amorphous Sn81Ti12Si7 oxide
functional: ML-r2SCAN with HSE06's shift
remark: a learned potential made the glass; this method failed a lab check
predicted E$_{Tauc}$: 2.82 eV